Machine-learning estimates, not calculations

I4/mcm Ta5Ge3(110) on Fd-3m YRh2(110)
functional: surrogate r²SCAN+rVV10
separation work: 4.77 J/m2

P6/mmm ScB2(0001)/I4/mmm Pr2O2Te(103)
functional: surrogate r²SCAN+rVV10
remark: this method failed a lab check: work of separation
separation work: 1.99 J/m2

I4/mmm TiGa3(101)/Fm-3m Rb2PbCl6(111)
functional: surrogate r²SCAN+rVV10
remark: this method failed a lab check: work of separation
separation work: 1.97 J/m2

Pm-3m SrTl(100)/Fm-3m Al(111)
functional: surrogate r²SCAN+rVV10
separation work: 1.39 J/m2

I4/mcm Zr2Si(001) on I4/mcm Ir3Si(101)
functional: surrogate r²SCAN+rVV10
separation work: 5.27 J/m2

Pm-3m ScPt3(100)/P6322 Ni3N(0001)
functional: surrogate r²SCAN+rVV10
separation work: 4.09 J/m2

P42/mnm RuO2(100)/P63/mmc AuSn(0001)
functional: surrogate r²SCAN+rVV10
separation work: 1.26 J/m2

Pm-3m ScPt3(110)/R-3m PtCoO2(01-12)
functional: surrogate r²SCAN+rVV10
separation work: 2.57 J/m2